Estimates, from a fitted model

Columns: ML-estimated Debye temperature Θ_D [K]; ML-estimated Young modulus [GPa]; ML-estimated total thermal conductivity [W/(m K)]; ML-estimated mean atomic volume [Å³]; ML-estimated formation enthalpy per atom [eV per atom]
C2Pd2Yb (I4/mmm) 248 112 16.0 13.67 -0.30
GeNbRe 317 273 7.8 15.59 -0.34
IrPt2Sr5 163 45.3 6.0 29.9 -0.52
Cu5LaSn 294 115 23.5 16.47 -0.25
Ba0.85Ir3.92Ru0.08As12 306 175 4.39 18.98 -0.54
EuGe12Ru4 335 159 2.77 17.37 -0.32
As2MgO9Sr3 (P-3m1) 454 138 2.46 13.23 -2.7
K2O7Te2 367 100 2.81 15.08 -1.5